Task: estimate the ML-r2SCAN+U result for ScFe$_2$LaTe$_6$ (P1).
Answer: F$_{vib}$(50 K) 20.0 meV/atom

Task: estimate the ML-DFT (r2SCAN) result for TlY(CO3)2 (C2/c).
Answer: F$_{vib}$(50 K) 94.9 meV/atom

Task: estimate the ML-DFT (r2SCAN) result for Lu3RuO7 (Amm2).
Answer: F$_{vib}$(50 K) 61.6 meV/atom

Q: What does ML-r2SCAN+rVV10 give for Ta$_2$ZnN$_4$ (P6$_3$mc)?
A: The F$_{vib}$(50 K) is 68.7 meV/atom.

Q: What does ML-DFT (r2SCAN) give for Ru$_6$ScHfTm$_3$ (C2/m)?
A: The F$_{vib}$(50 K) is 26.2 meV/atom.

Q: What does ML-DFT (r2SCAN) give for Hf$_2$B (P6$_3$/mcm)?
A: The F$_{vib}$(50 K) is 44.3 meV/atom.

Q: What does ML-r2SCAN+U give for Cu$_4$Si$_4$Ge$_6$O$_{19}$ (Pbcm)?
A: The F$_{vib}$(50 K) is 76.3 meV/atom.

Task: estimate the ML-r2SCAN+rVV10 result for ordered Sc$_2$Te$_{1.5}$Se$_{1.5}$ (Cm).
Answer: F$_{vib}$(50 K) 26.6 meV/atom

Task: estimate the ML-DFT (r2SCAN) result for Ti2GeSbPtRh (Pm).
Answer: F$_{vib}$(50 K) 33.9 meV/atom

Q: What does ML-DFT (r2SCAN) give for Ba$_2$H$_3$Br (P$\bar{3}$m1)?
A: The F$_{vib}$(50 K) is 75.6 meV/atom.

Q: What does ML-DFT (r2SCAN) give for SnLi$_2$O$_3$ (Pnma)?
A: The F$_{vib}$(50 K) is 68.3 meV/atom.

Task: estimate the ML-DFT (r2SCAN) result for CeSr$_2$CsF$_9$ (Pbam).
Answer: F$_{vib}$(50 K) 39.3 meV/atom

Task: estimate the ML-r2SCAN+rVV10 result for AsSe2 (P-6m2).
Answer: F$_{vib}$(50 K) 23.4 meV/atom

Task: estimate the ML-DFT (r2SCAN) result for Hg$_4$SiO$_4$ (C2/c).
Answer: F$_{vib}$(50 K) 53.8 meV/atom

Task: estimate the ML-DFT (r2SCAN) result for Ca3Pd2Zn2Sb4 (P-3m1).
Answer: F$_{vib}$(50 K) 21.9 meV/atom

Task: estimate the ML-r2SCAN+rVV10 result for Sr2Al2Se5 (Pbca).
Answer: F$_{vib}$(50 K) 30.2 meV/atom

Q: What does ML-DFT (r2SCAN) give for SnSi4Se9 (C2)?
A: The F$_{vib}$(50 K) is 35.2 meV/atom.

Task: estimate the ML-r2SCAN+U result for MnNiP$_4$O$_{12}$ (C2/c).
Answer: F$_{vib}$(50 K) 96.8 meV/atom

Task: estimate the ML-r2SCAN+U result for Th$_2$CrNaO$_6$ (C2/c).
Answer: F$_{vib}$(50 K) 58.6 meV/atom

Task: estimate the ML-r2SCAN+rVV10 result for ZnAg$_2$SiPo$_4$ (I$\bar{4}$).
Answer: F$_{vib}$(50 K) 17.9 meV/atom

Task: estimate the ML-DFT (r2SCAN) result for Rh$_6$BSb$_2$ (C2/m).
Answer: F$_{vib}$(50 K) 34.9 meV/atom

Q: What does ML-r2SCAN+U give for Sr8PaNb7P8O40 (Cmc21)?
A: The F$_{vib}$(50 K) is 77.0 meV/atom.

Task: estimate the ML-DFT (r2SCAN) result for SrMgNiH4 (P213).
Answer: F$_{vib}$(50 K) 117.2 meV/atom

Q: What does ML-DFT (r2SCAN) give for SnCuTe2 (Pmc21)?
A: The F$_{vib}$(50 K) is 17.3 meV/atom.

Q: What does ML-DFT (r2SCAN) give for Mn5Ge5B2Pt3 (P63/mmc)?
A: The F$_{vib}$(50 K) is 37.4 meV/atom.

Task: estimate the ML-DFT (r2SCAN) result for Bi$_2$ScNaK$_2$ (Ibam).
Answer: F$_{vib}$(50 K) 18.5 meV/atom

Task: estimate the ML-r2SCAN+rVV10 result for CaCl$_2$ (P$\bar{3}$m1).
Answer: F$_{vib}$(50 K) 30.4 meV/atom

Task: estimate the ML-r2SCAN+rVV10 result for Pm4ScSnAuS9 (P21).
Answer: F$_{vib}$(50 K) 32.5 meV/atom

Q: What does ML-DFT (r2SCAN) give for Ga$_3$V$_5$Ti$_2$Hf$_2$C$_2$ (P6$_3$/mmc)?
A: The F$_{vib}$(50 K) is 48.7 meV/atom.

Q: What does ML-DFT (r2SCAN) give for C$_5$H$_6$N$_2$ (P2$_1$2$_1$2$_1$)?
A: The F$_{vib}$(50 K) is 208.4 meV/atom.

Q: What does ML-DFT (r2SCAN) give for Sr$_3$Ga$_3$Ge$_2$NbO$_{14}$ (Cm)?
A: The F$_{vib}$(50 K) is 66.5 meV/atom.

Q: What does ML-r2SCAN+U give for GaAlO4 (I41md)?
A: The F$_{vib}$(50 K) is 83.6 meV/atom.